A fitted model's guesses for possibly hypothetical materials (not first-principles results):

ML-r2SCAN+rVV10 run on FeRh(110) on top of GaP(110) finished: interface dipole potential = 0.29 eV
ML-r2SCAN+rVV10 run on Pd(100) on top of LaNbO₄(110) finished: interface dipole potential = 1.89 eV
ML-r2SCAN+rVV10 run on Ta₃S₂(010) on top of KPrTe₂(0001) finished: interface dipole potential = 2.54 eV
ML-r2SCAN+rVV10 run on Co₂FeAl(110) on top of CsS(011) finished: interface dipole potential = 2.18 eV
ML-r2SCAN+rVV10 run on Fm-3m HfN(100) on Fm-3m NaBr(100) finished: interface dipole potential = 0.40 eV
ML-r2SCAN+rVV10 run on Ba₄As₂O(001) on top of hexagonal CuAlO₂(101̄0) finished: interface dipole potential = -0.70 eV
ML-r2SCAN+rVV10 run on Cmcm V2B3(010) on I41/amd HfSiO4(100) finished: interface dipole potential = 0.00 eV
ML-r2SCAN+rVV10 run on AcBr₃(112̄0) on top of FeSi(100) finished: interface dipole potential = 0.03 eV